Approximate values from a learned model for materials that may not exist (not simulated directly).

[ML-r2SCAN with HSE06 band edges] Zn4SeS3 in P-43m, P on Se's site, in the growth that favours it most (remark: further charges may be stable): formation energy with Fermi level in mid gap = 0.43 eV
[ML-r2SCAN with HSE06 band edges] Mg3TeO6 in R-3, O vacancy, in the growth that favours it most (remark: further charges may be stable): formation energy with Fermi level in mid gap = 2.08 eV
[an ML model of the study of a defect (r2SCAN, against HSE06's band edges)] Be₂Si₂AsP₃ in C2, no. 5, B interstitial (remark: further charges may be stable): defect's formation energy in mid-gap, under the growth that favours it = 4.23 eV
[ML-r2SCAN+rVV10 with HSE06 band edges] CdAg₂SiS₄ in Pc, no. 7, vacant Cd site, in the growth that favours it most (remark: further charges may be stable): formation energy with Fermi level in mid gap = 0.71 eV
[ML-r2SCAN with HSE06 band edges] CaBi4O7 in Cmm2, interstitial Ca, in the growth that favours it most (remark: further charges may be stable): formation energy with Fermi level in mid gap = 1.60 eV
[ML-r2SCAN with HSE06 band edges] LaY₃B₄O₁₂ in R32, no. 155, Al replacing B, in the growth that favours it most (remark: further charges may be stable): formation energy with Fermi level in mid gap = 1.17 eV
[ML-r2SCAN with HSE06 band edges] SrK₂As₄O₁₂ in I4̄, no. 82, K antisite on the Sr site, in the growth that favours it most (remark: further charges may be stable): formation energy with Fermi level in mid gap = 0.65 eV
[ML-r2SCAN with HSE06 band edges] Y₂MoO₇ in P2₁, no. 4, O self-interstitial, in the growth that favours it most (remark: further charges may be stable): formation energy with Fermi level in mid gap = 1.71 eV
[ML-r2SCAN with HSE06 band edges] Al₂SiO₅ in Pnma, no. 62, H interstitial, in the growth that favours it most (remark: further charges may be stable): formation energy with Fermi level in mid gap = 1.39 eV
[an ML model of the study of a defect (r2SCAN, against HSE06's band edges)] GaTaO₄ (gallium tantalum oxide) in Pbcn, no. 60, N interstitial (remark: further charges may be stable): defect's formation energy in mid-gap, under the growth that favours it = 5.90 eV
[ML-r2SCAN with HSE06 band edges] ZnTiO3 in R3c, Li on Zn's site, in the growth that favours it most (remark: further charges may be stable): formation energy with Fermi level in mid gap = 0.03 eV
[ML-r2SCAN+rVV10 with HSE06 band edges] K18SbP5 in P-6m2, Sb vacancy, in the growth that favours it most (remark: further charges may be stable): formation energy with Fermi level in mid gap = 0.25 eV
[ML-r2SCAN with HSE06 band edges] Ge₃Si₁₃ in P1, no. 1, Al replacing Ge, in the growth that favours it most (remark: further charges may be stable): formation energy with Fermi level in mid gap = 0.53 eV
[ML-r2SCAN with HSE06 band edges] BAs in F4̄3m, no. 216, Li interstitial, in the growth that favours it most (remark: further charges may be stable): formation energy with Fermi level in mid gap = 2.30 eV
[ML-r2SCAN with HSE06 band edges] LiGaW2O8 in P2/c, Se on Ga's site, in the growth that favours it most (remark: further charges may be stable): formation energy with Fermi level in mid gap = 0.47 eV
[an ML model of the study of a defect (r2SCAN+rVV10, against HSE06's band edges)] SiAs₂ in Pbam, no. 55, O interstitial (remark: further charges may be stable): defect's formation energy in mid-gap, under the growth that favours it = 1.80 eV